Machine-learning estimates for materials that may not exist (not first-principles results)

* a-Mg$_{2}$Nd$_{2}$O$_{5}$/GaN insulator-semiconductor interface: ML-r2SCAN with hybrid band edges (remark: a learned potential made the glass; this method failed a lab check; 4f levels left out) electron barrier 1.28 eV